# Neural-network predictions for real and hypothetical materials (not calculations)

| compound | space group | method | predicted least direct gap [eV] |
|---|---|---|---|
| orthorhombic K3 Sb2 Tl1 | Ibam, orthorhombic | ML-r²SCAN | 0.69 |
| monoclinic ordered BaMgZr1.2Ti0.8O6 | Cc, monoclinic | ML-r²SCAN | 3.45 |